ML-RPBE predicts that the (2 1 3) surface of Y₃PdAu₂ (P4/mmm) has a ΔE_H (RPBE) of -0.49 eV.
ML-DFT (r2SCAN) gives Li₆Ac₂O₅(O₂) (P1̄) an E_f of -2.43 eV/atom.
ML-DFT (r2SCAN) gives NaZnVO₄ (I4̄) an electron effective mass of 3.6 m₀.
ML-r²SCAN+rVV10 with HSE06 band edges predicts that the NiAl(110)/Zr-terminated orthorhombic perovskite-structured CaZrO₃(010) interface has an n-type Schottky barrier height of 2.13 eV.
ML-DFT (r2SCAN) predicts that SrCd₃(CO₃)₄ (R32) has an incompressibility of 98 GPa.
ML-r²SCAN+rVV10 with HSE06 band edges predicts that a S-on-Pu antisite (S_Pu) in Li₃Sc₂PuS₆ (C2/m) (remark: further charges may be stable) has a (0/+1) donor level above the valence band of 0.50 eV.
ML-r²SCAN with HSE06 band edges gives a Be atom occupying an Al lattice site (Be_Al) in MgAl₂O₄ (magnesium aluminate) (Pnma) (remark: further charges may be stable) a (-1/0) acceptor level above the valence band of 1.82 eV.
ML-DFT (r2SCAN) gives Ti₅Si₃ (pentatitanium trisilicide) (I4/mcm) an average linear thermal expansion coefficient at 300 K of 7.9 ppm/K.
ML-r²SCAN+D4 predicts that VCdBi (Pnma) has an E_f of 0.05 eV/atom.
ML-DFT (r2SCAN) predicts that Y₃ThFe₂B₂Ru₄ (P4/mmm) has a predicted band-gap energy of 0.00 eV.
ML-DFT (r2SCAN) gives Zn4Ta2O9 (P-3c1) an incompressibility of 175 GPa.
ML-DFT (r2SCAN) predicts that SrAl2ThO6 (Fm-3m) has an effective mass (holes) of 1.47 m₀.
ML-r²SCAN+U predicts that MgPAlO₄ (Imma) (at 300 K) has an isotopically pure κ_ph of 21.5 W/m-K.
ML-DFT (r2SCAN) predicts that glassy aluminum hafnium zirconium oxynitride (Al₀.₃₆Hf₀.₃₄Zr₀.₃O₁.₃₆₉N₀.₃₀₁) (remark: a learned potential made the glass) has a total dielectric constant (electronic + ionic) of 18.4.
ML-r²SCAN+rVV10 gives La₂N₂I (C2/c) an E_f of -1.54 eV/atom.
ML-r²SCAN+rVV10 gives the Ba(110)/X2 oxyorthosilicate-structured Y₂SiO₅(001) interface (remark: this method failed a lab check) an interface separation energy of 1.00 J m⁻².